Estimates from a network trained on simulations for known or invented materials

crystal  space group  case  method  remark  result
VCr4As3Se  C2/m  -  ML-r²SCAN  -  ρ(300 K) 90 micro-ohm cm
PdBi2/1L BiOI contact  -  -  ML-r2SCAN+rVV10 with HSE06 band edges  this method failed a lab check  barrier height Φ_Bn -0.48 eV
amorphous Y-Li-Sn (20 at.% Li and 8 at.% Sn, balance Y)  -  -  ML-r2SCAN+rVV10  a learned potential made the glass  modulus of elasticity 39.2 GPa
C6H7BrN2Se3Pb  P21/c  (10-1) surface, from the bulk band edges  ML-HSE  -  ionization energy 5.68 eV
Fd-3m LiZn(100) on P4/nmm BiOBr(001)  -  -  ML-r2SCAN+rVV10 with HSE06 band edges  this method failed a lab check  barrier height Φ_Bn -0.64 eV
Ge2K3MoO9  P4/mbm  -  ML-r2SCAN+U  -  electron band mass 7.3 mₑ
interface of PbTiO3 with SrSn0.25Hf0.75O3, pseudomorphic on BaSn0.5Ti0.5O3(001)  -  -  an ML model of a dielectric-dependent hybrid + SOC  this method failed a lab check  conduction-band edge of the second layer above that of the first layer 2.75 eV
Au4BaGaGeSr  P6_3/mmc  -  ML-r²SCAN  -  estimated band gap 0.00 eV